Rough figures, taken from calculations and perturbed at random.

The approximate HSE06 result for the migration barrier (within the (1 0 0) plane) of phosphorus diffusing interstitially in monoclinic HfO2 (#14, +5 charge state) is 2.35 eV.
Density functional theory with approximate r2SCAN puts the transition level above valence band (-1/-3) for hafnium-site tin complexed with hafnium-site yttrium in m-HfO2 at about 4.0 eV.
If approximate r2SCAN is used for the Au host with Mo solute at T = 900 K, the resulting segregation energy at the deepest site is about -0.24 eV.
According to approximate r2SCAN+rVV10, the work of separation for a La2O3 (0001) [P-3m1]/TiO2 (101) [I4_1/amd] stack equals 1.23 J/m².
Entry for MoSe2 (0001) [P6_3/mmc] with a GaAs (110) [F-43m] overlayer: approximate r2SCAN+rVV10 with HSE06 band edges conduction offset (film less substrate) = about 0.2 eV.
For the binding energy (positive if they attract) (between neutral defects) of gallium-site silicon complexed with an indium monovacancy in CuAu-I ordered GaInAs2 (long-range-ordered alloy) (remark: Si_Ga–v_In can rearrange into a lower defect; v_In can rearrange into a lower defect), approximate HSE06 yields 0.57 eV.
System: vacancy-assisted diffusion of substitutional gold on molybdenum sites in bcc Mo (#229); functional: approximate r2SCAN; vacancy formation energy: about 3.34 eV.
Result for I-42d MgGeP2(101) on P63mc BeO(10-10), approximate r2SCAN+rVV10 level, work of separation: 0.88 J/m².
We report the approximate r2SCAN+rVV10 with HSE06 band edges conduction offset (film less substrate) for Mg2NF (001) [I4_1/amd] with a RuSb2 (101) [Pnnm] overlayer as -1.74 eV.
The approximate r2SCAN prediction for the segregation energy (from the interior of Al0.5Ga0.5As) of interfacial Be occupying Al or Ga lattice sites in the Al0.5Ga0.5As/GaAs(001) heterostructure (0.78·10¹⁴ at./cm²) is -0.14 eV.
The partition energy (inside Ge less inside Si) that approximate r2SCAN assigns to In substituting for Ge or Si at the Ge/Si(111) heterointerface (1.95·10¹⁴ at./cm²) is -0.52 eV.
In the case of PbS (110) [Fm-3m] with a Lu2Sn2O7 (110) [Fd-3m] overlayer, the valence offset (film less substrate) from approximate r2SCAN+rVV10 with HSE06 band edges is -2.28 eV.
